# Estimates from a network trained on simulations for known or invented materials

Formula; Space group; Method; gap to the next-higher conduction band in the same spin channel [eV]
Tl4SrMn3F12; Im-3m; ML-r2SCAN+U; 0.86
CuLa2(SeS3)4; P21/c; ML-r2SCAN+rVV10; 0.02
Ni2GeF8; C2/m; ML-r2SCAN+U; 0.10
CaNiPdF6; P42nm; ML-DFT-r2SCAN; 0.01
Si22H12N6CuS4; P-1; ML-r2SCAN+rVV10; 0.31
Mn7Sb10O18Br8; P-1; ML-r2SCAN+U; 0.06
ScYCu2O4; P-3m1; ML-DFT-r2SCAN; 0.07
CoBrI; Cmcm; ML-r2SCAN+rVV10; 0.01
Mn2GaSbO6; R3; ML-r2SCAN+U; 2.43
Zn2Cr3O8; P-1; ML-r2SCAN+U; 0.13
K2UPuN4; P2/m; ML-DFT-r2SCAN; 0.06
LaNpBPbW2O11; P-1; ML-r2SCAN+rVV10; 0.06